ML-r2SCAN+U gives Co₂YO₂ (C2/c, no. 15) (at 300 K) a kL (no isotope scattering) of 6.4 W m⁻¹ K⁻¹. ML-r²SCAN gives SrSc₂Si₂O₈ (C2/c, no. 15) (at 300 K) a kL (no isotope scattering) of 2.14 W m⁻¹ K⁻¹. ML-r²SCAN gives Mg₃Be₄CO₂N₂ (C2/m, no. 12) (temperature: 300) an isotopically pure average lattice thermal conductivity at 300 K (r2SCAN, BTE) of 23.4 W m⁻¹ K⁻¹. ML-r²SCAN gives molybdic anhydride (C2, no. 5) (temperature: 300) an isotopically pure average lattice thermal conductivity at 300 K (r2SCAN, BTE) of 3.8 W m⁻¹ K⁻¹. ML-r2SCAN+rVV10 predicts that RbCaHgCl₅ (C2/c, no. 15) (at 300 K) has a kL (no isotope scattering) of 0.42 W m⁻¹ K⁻¹. ML-r2SCAN+rVV10 gives SiSbTe₃ (P3̄1m, no. 162) an isotopically pure average lattice thermal conductivity at 300 K (r2SCAN, BTE) of 2.02 W m⁻¹ K⁻¹. ML-r²SCAN gives C13H22O (P-1) (temperature: 300) an isotopically pure average lattice thermal conductivity at 300 K (r2SCAN, BTE) of 1.54 W m⁻¹ K⁻¹. ML-r²SCAN predicts that BiScIn₂O₆ (R3, no. 146) (at 300 K) has a kL (no isotope scattering) of 4.5 W m⁻¹ K⁻¹. ML-r²SCAN predicts that Sr₃LaScN₄ (C2/c, no. 15) (at 300 K) has a kL (no isotope scattering) of 2.33 W m⁻¹ K⁻¹. ML-r2SCAN+U gives aureolin (K₃Co(NO₂)₆) (at 300 K) a kL (no isotope scattering) of 1.28 W m⁻¹ K⁻¹. ML-r²SCAN predicts that K₂ZnNi₄O₇ (Ibca, no. 73) (at 300 K) has a kL (no isotope scattering) of 4.7 W m⁻¹ K⁻¹. ML-r²SCAN predicts that Rb₄MgZnH₈ (Pnma, no. 62) (at 300 K) has a kL (no isotope scattering) of 1.19 W m⁻¹ K⁻¹. ML-r²SCAN gives Tb₂(CN₂)₃ (R3̄c, no. 167) an isotopically pure average lattice thermal conductivity at 300 K (r2SCAN, BTE) of 2.52 W m⁻¹ K⁻¹. ML-r2SCAN+U gives Co₂O(PO₄) (C2/c, no. 15) (at 300 K) a kL (no isotope scattering) of 6.3 W m⁻¹ K⁻¹. ML-r²SCAN gives RbLi₂Sc₂AgF₁₀ (P2₁2₁2, no. 18) (at 300 K) a kL (no isotope scattering) of 1.03 W m⁻¹ K⁻¹. ML-r2SCAN+U gives LiGePO₄ (C2/c, no. 15) (at 300 K) a kL (no isotope scattering) of 2.36 W m⁻¹ K⁻¹. ML-r²SCAN gives Ba₃Sr₄O₇ (Immm, no. 71) an isotopically pure average lattice thermal conductivity at 300 K (r2SCAN, BTE) of 2.33 W m⁻¹ K⁻¹. ML-r²SCAN predicts that KCa₇Mg₇GaO₁₆ (P2/m, no. 10) has an isotopically pure average lattice thermal conductivity at 300 K (r2SCAN, BTE) of 6.6 W m⁻¹ K⁻¹. ML-r2SCAN+U+rVV10 gives CsTi2Cl7 (P21/m) (at 300 K) a kL (no isotope scattering) of 0.84 W m⁻¹ K⁻¹. ML-r2SCAN+rVV10 gives Ba6SiSnSe10 (P21) (at 300 K) a kL (no isotope scattering) of 0.52 W m⁻¹ K⁻¹. ML-r2SCAN+rVV10 gives Bi₆Sb₃H₁₀O₆F₅ (P1̄, no. 2) (at 300 K) a kL (no isotope scattering) of 1.07 W m⁻¹ K⁻¹. ML-r²SCAN predicts that LiTl₃U₃S₈ (R3̄m, no. 166) has an isotopically pure average lattice thermal conductivity at 300 K (r2SCAN, BTE) of 0.84 W m⁻¹ K⁻¹. ML-r²SCAN gives Y₂₁Lu₃Fe₄As₂O₄₇ (P2₁/c, no. 14) (at 300 K) a kL (no isotope scattering) of 3.9 W m⁻¹ K⁻¹. ML-r²SCAN gives CsVHP3O10 (C2/c) (at 300 K) a kL (no isotope scattering) of 1.61 W m⁻¹ K⁻¹. ML-r2SCAN+U predicts that Fe₂Pt₂S₇ (Fd3̄m, no. 227) (at 300 K) has a kL (no isotope scattering) of 9.8 W m⁻¹ K⁻¹. ML-r²SCAN predicts that K₃Li₃CeSb₃ (P6₃/mmc, no. 194) (at 300 K) has a kL (no isotope scattering) of 1.99 W m⁻¹ K⁻¹. ML-r²SCAN predicts that SnGeSi₂ (I4̄2d, no. 122) (at 300 K) has a kL (no isotope scattering) of 70 W m⁻¹ K⁻¹. ML-r2SCAN+U predicts that V₂ZnGaB₂O₈ (I4̄2m, no. 121) (at 300 K) has a kL (no isotope scattering) of 13.4 W m⁻¹ K⁻¹. ML-r2SCAN+rVV10 gives CaMn2O3 (P21/c) (at 300 K) a kL (no isotope scattering) of 4.9 W m⁻¹ K⁻¹. ML-r²SCAN gives LaNO₄ (I4₁/amd, no. 141) an isotopically pure average lattice thermal conductivity at 300 K (r2SCAN, BTE) of 5.6 W m⁻¹ K⁻¹. ML-r2SCAN+rVV10 predicts that potassium trithiostannate (Cmce, no. 64) has an isotopically pure average lattice thermal conductivity at 300 K (r2SCAN, BTE) of 0.81 W m⁻¹ K⁻¹. ML-r²SCAN predicts that Li₃Ca₂PaSe₆ (C2/m, no. 12) (temperature: 300) has an isotopically pure average lattice thermal conductivity at 300 K (r2SCAN, BTE) of 1.58 W m⁻¹ K⁻¹.